Values estimated by a neural network (not simulated directly):

HfTi7Sb8 (Fm-3m), Sb migration by the vacancy mechanism, path: the easiest | ML-r²SCAN on a learned potential's paths | migration barrier: 1.52 eV
Al3O6Sc (No. 8), oxygen vacancy diffusion, ion charge: -2, path: the easiest | ML-HSE06 on a learned potential's paths | migration barrier: 0.89 eV
Ba2N2O2W (No. 12), oxygen vacancy diffusion, ion charge: -2, path: the easiest | ML-r²SCAN on a learned potential's paths | migration barrier: 0.89 eV
Ba2SiTe4 (No. 11), barium diffusing interstitially, ion charge: 2, path: the easiest | ML-r²SCAN+rVV10 on a learned potential's paths | migration barrier: 0.52 eV